Surrogate-model predictions

| compound | symmetry | case | method | remark | transition level above valence band (-3/-5) [eV] |
|---|---|---|---|---|---|
| monoclinic HfO₂ | No. 14 | Sn-Li pair (Sn_Hf–Li_Hf) | ML-estimated HSE06 | shallow levels aren't counted | 5.04 |